Estimated by a model fitted to DFT

- I41/amd Sn(101) on Fm-3m ZrC(100): ML-predicted r²SCAN+rVV10 ideal work of separation 1.81 J/m²